Estimates for ideal, clean interfaces

Task: estimate the ML-r2SCAN+rVV10 result for the orthorhombic FeSe2 (101)/tetragonal AgIn5Se8 (001) interface.
Answer: work of interfacial separation 0.58 J/m^2

Q: What does ML-r2SCAN+rVV10 give for the t-ZrO2 (101)/orthorhombic Cu2ZnSiS4 (010) interface?
A: The work of interfacial separation is 0.8 J/m^2.

Task: estimate the ML-r2SCAN+rVV10 result for Pm-3m ThTe(110) on Fm-3m BaTe(100) (remark: this method failed a lab check: work of separation).
Answer: work of interfacial separation 0.65 J/m^2

Task: estimate the ML-r2SCAN+rVV10 result for the tetragonal GeO2 (110)/cubic PbTe (110) interface.
Answer: work of interfacial separation 0.68 J/m^2

Q: What does ML-r2SCAN+rVV10 give for P6/mmm LaCu2(10-10) on P63/mmc MoTe2(0001) (remark: this method failed a lab check: work of separation)?
A: The work of interfacial separation is 1.03 J/m^2.

Task: estimate the ML-r2SCAN+rVV10 result for the orthorhombic perovskite SrNbO3 (010)/orthorhombic Rb2Se3 (010) interface (remark: this method failed a lab check: work of separation).
Answer: work of interfacial separation 1.12 J/m^2

Q: What does ML-r2SCAN+rVV10 give for Hf (0001) on lithium metasilicate-structured Li2SiO3 (100) (remark: this method failed a lab check: a work of adhesion's change between two substrates)?
A: The work of separation (WoS) is 0.97 J/m^2.

Q: What does ML-r2SCAN+rVV10 give for the cubic TiRu (110)/trigonal CaCd2As2 (0001) interface (remark: this method failed a lab check: work of separation)?
A: The work of interfacial separation is 1.89 J/m^2.